Machine-learning estimates, not calculations

{"formula": "theta-alumina", "case": "C_O-Zn_Al complex", "xc": "ML-predicted HSE06 hybrid DFT", "remark": "shallow levels aren't counted", "(+4/+3) level relative to the valence band maximum [eV]": 0.4}
{"formula": "β-silicon nitride", "case": "B_Si-Ca_Si complex", "xc": "surrogate HSE06 hybrid DFT", "remark": "shallow levels aren't counted", "(+1/0) level relative to the valence band maximum [eV]": 0.37}
{"formula": "2H-WSe2", "sg": "P63/mmc", "case": "Sc on W's site next to Zr on W's site", "xc": "ML-estimated HSE06 hybrid DFT", "remark": "shallow levels aren't counted", "(-2/-3) level relative to the valence band maximum [eV]": 1.19}
{"formula": "hexagonal lanthanum oxide", "sg": "P-3m1", "case": "W_La-Mn_i complex", "xc": "ML-estimated HSE06 hybrid DFT", "remark": "shallow levels aren't counted", "(+2/+1) level relative to the valence band maximum [eV]": 3.4}
{"formula": "o-hafnium oxide", "sg": "Pca2_1", "case": "Re_Hf-V_Hf complex", "xc": "ML-HSE06 hybrid DFT", "remark": "shallow levels aren't counted", "(-3/-4) level relative to the valence band maximum [eV]": 4.61}
{"formula": "quartz (silica)", "sg": "P3_221", "case": "Fe_Si-Sn_Si complex", "xc": "ML-estimated HSE06 hybrid DFT", "remark": "shallow levels aren't counted", "(+1/0) level relative to the valence band maximum [eV]": 0.92}
{"formula": "wurtzite AlN", "sg": "P63mc", "case": "As on N's site next to Ca on Al's site", "xc": "ML-HSE06 hybrid DFT", "remark": "shallow levels aren't counted", "(+1/0) level relative to the valence band maximum [eV]": 1.6}
{"formula": "cubic diamond (carbon)", "case": "N_C-Cr_i complex", "xc": "ML-estimated HSE06 hybrid DFT", "remark": "shallow levels aren't counted", "(+1/0) level relative to the valence band maximum [eV]": 3.59}
{"formula": "monoclinic ordered Hf0.5Zr0.5O2", "sg": "Pc", "case": "N_O-Y_Hf complex, ordered alloy", "xc": "ML-predicted HSE06 hybrid DFT", "remark": "shallow levels aren't counted", "(0/-2) level relative to the valence band maximum [eV]": 2.17}
{"formula": "h-boron nitride", "case": "V_N-Cu_i complex", "xc": "ML-HSE06 hybrid DFT", "remark": "shallow levels aren't counted", "acceptor ionization energy (0/-1) [eV]": 4.88}
{"formula": "cubic yttrium oxide", "sg": "Ia-3", "case": "Ti_Y-Na_i complex", "xc": "ML-HSE06 hybrid DFT", "remark": "shallow levels aren't counted", "(+1/0) level relative to the valence band maximum [eV]": 4.62}
{"formula": "α-SnO", "sg": "P4/nmm", "case": "Ga on O's site next to La on Sn's site", "xc": "surrogate HSE06 hybrid DFT", "remark": "shallow levels aren't counted", "(+3/+2) level relative to the valence band maximum [eV]": 0.05}
{"formula": "wurtzite GaN", "sg": "P63mc", "case": "Ge on Ga's site next to interstitial Fe", "xc": "surrogate HSE06 hybrid DFT", "remark": "shallow levels aren't counted", "(+2/+1) level relative to the valence band maximum [eV]": 2.11}
{"formula": "m-zirconia", "case": "F_O-Fe_i complex", "xc": "surrogate HSE06 hybrid DFT", "remark": "shallow levels aren't counted", "(+1/0) level relative to the valence band maximum [eV]": 4.79}
{"formula": "4H-silicon carbide", "case": "Ag_C-V_C complex", "xc": "estimated HSE06 hybrid DFT", "remark": "shallow levels aren't counted", "(+3/+2) level relative to the valence band maximum [eV]": 0.01}
{"formula": "monoclinic IGZO", "sg": "P2/m", "case": "Mg_In-W_Ga complex, ordered alloy", "xc": "surrogate HSE06 hybrid DFT", "remark": "shallow levels aren't counted", "(+2/+1) level relative to the valence band maximum [eV]": 2.31}
{"formula": "rutile SnO2", "sg": "P42/mnm", "case": "Ga on O's site next to Ti on Sn's site", "xc": "ML-predicted HSE06 hybrid DFT", "remark": "shallow levels aren't counted", "(+3/+1) level relative to the valence band maximum [eV]": 1.89}
{"formula": "ZB indium phosphide", "case": "Mo_In-Sn_In complex", "xc": "ML-predicted HSE06 hybrid DFT", "remark": "shallow levels aren't counted", "(+2/+1) level relative to the valence band maximum [eV]": 0.88}
{"formula": "alpha-BeO", "case": "Cl dopant on an O site paired with an Ag dopant on a Be site", "xc": "estimated HSE06 hybrid DFT", "remark": "shallow levels aren't counted", "(+1/0) level relative to the valence band maximum [eV]": 2.02}
{"formula": "quartz-type germanium dioxide", "case": "Lu_Ge-Y_Ge complex", "xc": "estimated HSE06 hybrid DFT", "remark": "shallow levels aren't counted", "(-1/-2) level relative to the valence band maximum [eV]": 3.1}
{"formula": "cubic ceria", "case": "Si_Ce-V_Ce complex", "xc": "ML-estimated HSE06 hybrid DFT", "remark": "shallow levels aren't counted", "(+1/0) level relative to the valence band maximum [eV]": 1.05}
{"formula": "diamond cubic Si", "sg": "Fd-3m", "case": "Te on Si's site next to interstitial Fe", "xc": "surrogate HSE06 hybrid DFT", "remark": "shallow levels aren't counted", "(+1/0) level relative to the valence band maximum [eV]": 0.89}
{"formula": "germanium-I", "case": "S_Ge-O_i complex", "xc": "ML-estimated HSE06 hybrid DFT", "remark": "shallow levels aren't counted", "(+1/0) level relative to the valence band maximum [eV]": 0.3}
{"formula": "zircon-type ZrSiO4", "case": "Ag_Si-C_Si complex", "xc": "estimated HSE06 hybrid DFT", "remark": "shallow levels aren't counted", "(-2/-3) level relative to the valence band maximum [eV]": 2.95}
{"formula": "2H-molybdenum disulfide", "sg": "P6_3/mmc", "case": "Sc_Mo-Se_S complex", "xc": "surrogate HSE06 hybrid DFT", "remark": "shallow levels aren't counted", "(-1/-2) level relative to the valence band maximum [eV]": 0.65}
{"formula": "beta-Ga2O3", "sg": "C2/m", "case": "Al on Ga's site next to interstitial Mn", "xc": "estimated HSE06 hybrid DFT", "remark": "shallow levels aren't counted", "(+2/+1) level relative to the valence band maximum [eV]": 2.65}
{"formula": "zinc-blende ZnS", "sg": "F-43m", "case": "Br on S's site next to C on Zn's site", "xc": "ML-estimated HSE06 hybrid DFT", "remark": "shallow levels aren't counted", "(+1/-1) level relative to the valence band maximum [eV]": 2.31}
{"formula": "anatase TiO2", "sg": "I41/amd", "case": "Fe on Ti's site next to I on O's site", "xc": "estimated HSE06 hybrid DFT", "remark": "shallow levels aren't counted", "(+6/+5) level relative to the valence band maximum [eV]": 0.63}
{"formula": "ZnTe", "sg": "F-43m", "case": "Sb on Zn's site next to interstitial F", "xc": "surrogate HSE06 hybrid DFT", "remark": "shallow levels aren't counted", "acceptor ionization energy (0/-1) [eV]": 1.64}
{"formula": "bixbyite In2O3", "sg": "Ia-3", "case": "B on In's site next to Ti on In's site", "xc": "estimated HSE06 hybrid DFT", "remark": "shallow levels aren't counted", "(+2/+1) level relative to the valence band maximum [eV]": 0.48}